Crystal; Space group; Functional; η_max of an ideal 0.5 μm thick solar cell (direct transitions only) [%]
AgLaBaS3; #12; ML-r2SCAN+rVV10 shifted to the HSE06 gap; 10.8
SnFr2Cl4; #65; ML-r2SCAN+rVV10 shifted to the HSE06 gap; 0.2